Estimated by a model fitted to DFT

formula, theory, remark, W_sep [J m⁻²]
Pm-3m ScF3(110) on P21/c Ba3As14(010), surrogate r2SCAN+rVV10, -, 0.72
P4/mmm NbRu(101) on R-3m RbPrSe2(0001), surrogate r2SCAN+rVV10, this method failed a lab check: work of separation, 0.43
LaSeF(0001) (P6_3/mmc) with a RuGa2(001) (Fddd) overlayer, surrogate r2SCAN+rVV10, -, 0.97
AgTaF6(001) (P4_2/mcm) with a Rb2PtS2(001) (Immm) overlayer, surrogate r2SCAN+rVV10, -, 0.97
MgB4(001) (Pnma) with a Ti5Se4(110) (I4/m) overlayer, surrogate r2SCAN+rVV10, this method failed a lab check: work of separation, 1.43
Fe3Al(111) (Fm-3m) with a TiIr3(111) (Pm-3m) overlayer, surrogate r2SCAN+rVV10, -, 4.28
P63/mmc Pt2B(0001) on Im-3m Ta(110), surrogate r2SCAN+rVV10, -, 5.07
BaTe(100) (Fm-3m) with a LiF(100) (Fm-3m) overlayer, surrogate r2SCAN+rVV10, -, 0.28
PbSe(111) (Fm-3m) with a PtSb(10-10) (P6_3/mmc) overlayer, surrogate r2SCAN+rVV10, this method failed a lab check: work of separation, 0.47
Ba(110)/Al-terminated Ti2AlN(0001) interface, surrogate r2SCAN+rVV10, "this method has passed no lab check, and failed one on pairs that react", 1.51
TbMg(100) (Pm-3m) with a Mo(111) (Im-3m) overlayer, surrogate r2SCAN+rVV10, -, 3.31
Ni3P(110) (I-4) with a MoB(001) (I4_1/amd) overlayer, surrogate r2SCAN+rVV10, -, 3.29
Ho(10-10) (P6_3/mmc) with a NbRh3(110) (Pm-3m) overlayer, surrogate r2SCAN+rVV10, -, 4.51
PbF2(111) (Fm-3m) with a ThCu2P2(0001) (P-3m1) overlayer, surrogate r2SCAN+rVV10, -, 0.82
HfTe3(001) (P2_1/m) with a Mo2N(100) (I4_1/amd) overlayer, surrogate r2SCAN+rVV10, -, 1.41
KTbS2(0001) (R-3m) with a HfB2(0001) (P6/mmm) overlayer, surrogate r2SCAN+rVV10, this method failed a lab check: work of separation, 0.7
NbGe2(0001) (P6_222) with a SrPd2(111) (Fd-3m) overlayer, surrogate r2SCAN+rVV10, -, 2.22
Pm-3m ScPt(111) on P21/m Pt6Si5(001), surrogate r2SCAN+rVV10, -, 3.06
SrAs(10-10) (P-62m) with a MnBi(10-10) (P6_3/mmc) overlayer, surrogate r2SCAN+rVV10, this method failed a lab check: work of separation, 1.11
Si(100) (Fd-3m) with a Re(10-11) (P6_3/mmc) overlayer, surrogate r2SCAN+rVV10, this method failed a lab check: work of separation, 4.36
MoP2(021) (Cmc2_1) with a Pm(0001) (P6_3/mmc) overlayer, surrogate r2SCAN+rVV10, -, 2.87
In6S7(001) (P2_1/m) with a Ba4Sb2O(101) (I4/mmm) overlayer, surrogate r2SCAN+rVV10, -, 0.89
Fm-3m NiSi2(111) on Fm-3m Na2S(111), surrogate r2SCAN+rVV10, this method failed a lab check: work of separation, 0.39
F-43m GaSb(110) on I-42d ZnGeP2(110), surrogate r2SCAN+rVV10, -, 0.93
KInTe2(100) (I4/mcm) with a Sb(01-15) (R-3m) overlayer, surrogate r2SCAN+rVV10, this method failed a lab check: work of separation, 0.22
TiB2(0001) (P6/mmm) with a Pt2Si(100) (I4/mmm) overlayer, surrogate r2SCAN+rVV10, -, 5.03
YSi2(10-11) (P6/mmm) with a NdGa2(0001) (P6/mmm) overlayer, surrogate r2SCAN+rVV10, -, 2.25
InGaN2(010) (Pmc2_1) [wurtzite (10-10)] with a 4H SiC(11-20) overlayer, surrogate r2SCAN+rVV10, -, 2.72
CuGaS2(101) (I-42d) with a Ti2O(0001) (P-3m1) overlayer, surrogate r2SCAN+rVV10, this method failed a lab check: work of separation, 3.24
LaPt2(111) (Fd-3m) with a Hf2Si(001) (I4/mcm) overlayer, surrogate r2SCAN+rVV10, -, 3.39
Fm-3m Fe3Si(100) on P-4m2 InGaP2(100) [zincblende (110)], surrogate r2SCAN+rVV10, this method failed a lab check: work of separation, 2.81
CaMg2N2(0001) (P-3m1) with a Sb2Te3(0001) (R-3m) overlayer, surrogate r2SCAN+rVV10, -, 0.5